ML-r2SCAN meta-GGA predicts that Co2BaO4 (space group I41/a, No. 88) has a phonon cut-off frequency ν_max of 699 cm-1.